LiBiF4 [I41/a], neutral F vacancy, F-rich | ML-r2SCAN | formation enthalpy 5.38 eV